Machine-learning estimates, not calculations

Compound & Functional & Remark & Work of separation [J/m²] \\
\hline
Fm-3m Co2MnSn(110) on R-3m CdCN2(01-12) & ML-r²SCAN+rVV10 & this method failed a lab check: work of separation & 1.04 \\
Ba$_2$PdF$_6$(100)/ZnAl$_2$Te$_4$(100) junction & ML-r²SCAN+rVV10 & - & 0.25 \\